Provenance: each value below was estimated by a machine-learned model emulating the named method, and none was calculated or measured. Some random noise has been added.

In this work, the complex binding energy (sum of the two neutral formation energies minus that of the neutral pair) for the Zn-on-Ga substitution and substitutional H on the Sb site in adjacent positions in the zinc-blende GaSb lattice at the surrogate HSE06 level is 1.0 eV.
In the case of Pt occupying one Si site with Ta occupying one Si site as its nearest neighbour in SiC (F-43m) (remark: all defects neutral), the defect-defect binding energy from surrogate HSE06 is 2.3 eV.
Within surrogate HSE06, the binding energy for Sb on the O sublattice adjacent to an extra Ag atom between lattice sites in HfZrO4 (Pc) (remark: all defects neutral) comes to 3.0 eV.
Note that the surrogate HSE06 binding energy (drop in energy from two distant neutral defects to one neutral pair) for the first-neighbour pair formed by Ga on the B sublattice and F at an interstitial site in BAs is about 0.7 eV.
Within surrogate HSE06, the neutral binding energy (referenced to the two isolated neutral defects, positive if pairing is favoured) for interstitial Na immediately neighbouring the Ba-on-Ti substitution in rutile TiO2 comes to 3.3 eV.
When a defect pair in monolayer MoSe2 with one Zn atom adsorbed on the sheet next to one P atom in place of a host Se atom (remark: all defects neutral) is treated with surrogate HSE06, the pairwise binding energy is 2.64 eV.
We consider a defect pair in GaSb with a single W interstitial next to Pd at an interstitial site, for which the surrogate HSE06 neutral-pair binding energy is about 0.9 eV.
The short answer is that the surrogate HSE06 pair binding energy (neutral charge states, negative if unbound) for the nearest-neighbour pair of Cl occupying one N site and one Cl atom in an interstitial position in cubic BN is 3.0 eV.
